| formula | functional | remark | ideal work of separation (W$_{sep}$) [J/m²] |
|---|---|---|---|
| tetragonal Mo$_5$Si$_3$ (110)/monoclinic LaTaO$_4$ (100) interface | ML-r2SCAN+rVV10 | this method failed a lab check | 1.47 |
| TiSi$_2$ (021) (Cmcm)/hexagonal PbI$_2$ (0001) [4H polytype] interface, lattice match 2 | ML-r2SCAN+rVV10 | this method failed a lab check | 0.23 |
| Pm-3m TmMg(100) on P-3m1 Ge2Sb2Te5(0001) | ML-r2SCAN+rVV10 | this method failed a lab check | 2.64 |
| tetragonal TaMoN (001)/β-W (110) interface | ML-r2SCAN+rVV10 | this method failed a lab check | 3.52 |
| P63/mmc Tm(10-10) on Fm-3m Cs2PbCl6(110) | ML-r2SCAN+rVV10 | this method failed a lab check | 3.84 |
| cubic FeRh (100)/hexagonal AuSn (10$\bar{1}$0) interface | ML-r2SCAN+rVV10 | this method failed a lab check | 2.84 |
| trigonal CaI$_2$ (0001)/cubic BP (100) interface | ML-r2SCAN+rVV10 | this method failed a lab check | 0.21 |
| tetragonal WB (001)/hexagonal ZnO (10$\bar{1}$0) interface, lattice match 2 | ML-r2SCAN+rVV10 | this method failed a lab check | 1.79 |